Surrogate-model predictions

According to estimated r2SCAN+rVV10, a tetragonal Nb3Si (100)/cubic Pt (100) junction has a W_sep of 5.69 J m-2. According to estimated r2SCAN+rVV10, P4/mmm CuAu(101) on Pnma SrCaSi(100) (remark: this method failed a lab check: work of separation) has a W_sep of 1.69 J m-2.